These notes report only estimates from a machine-learned model of what the named methods would give, not calculations or measurements. Some random noise has been added.

For reference, the ML-predicted HSE06 binding energy (separated minus paired, all defects neutral) for a single Al interstitial next to one Cr atom in place of a host Cd atom in CdTe (F-43m) is about 0.8 eV.
In ML-predicted r2SCAN+rVV10, the relaxed film-substrate work of separation associated with Ga(010) deposited over 2.2 F atoms per square nanometre on WSi2(001) (molybdenum disilicide structure) (remark: this method has passed no lab check, and failed one on pairs that react) is 1.9 J/m².
ML-predicted HSE06 puts the pair binding strength (energy by which the neutral pair lies below its separate neutral constituents) for the Co_i defect next to the Hf interstitial in bulk 2H-WSe2 at 1.18 eV.
The ML-predicted r2SCAN separation energy per unit area (after relaxation, impurity kept on the side that minimizes the energy) for Pt(111) on SiO2(101) (α-cristobalite structure) with 4.9 atoms of F per square nanometre between them (remark: not checked against measurements) is 0.40 J/m².
Turning to V2C on Si(001) with an extra Cu atom between lattice sites at the interface (remark: an idealized interface), the ML-predicted r2SCAN segregation energy (dopant energy at the best interface site minus that inside the semiconductor) amounts to about -1.6 eV.
The entry for SiGe, ordered as zinc blende (the real alloy is random) containing Br on the Si sublattice and an interstitial H atom as nearest neighbours records the ML-predicted HSE06 binding energy (separated minus paired, all defects neutral) as 1.53 eV.
At the ML-predicted r2SCAN level, the relaxed work of separation (impurity left on the energetically preferred surface) for the Ni(001)/TiO2-ended SrTiO3(001) (cubic perovskite structure) boundary decorated with H at 0.15 monolayer coverage (remark: not checked against measurements) is about 1.2 J/m².
ML-predicted HSE06 predicts the neutral-state binding energy for Ba occupying one Si site with a single Ti atom replacing Si as its nearest neighbour in silicon to be about 2.34 eV.
The neutral-state binding energy for a substitutional Au atom in the first coordination shell of In occupying one Ge site in Ge (Fd-3m), according to ML-predicted HSE06, is about 0.4 eV.
Method: ML-predicted HSE06; property: pairing energy (isolated neutral defects minus neutral pair, positive if bound); structure: germanium containing a single Mo atom replacing Ge and the P_Ge substitutional defect as nearest neighbours; value: 1.82 eV.
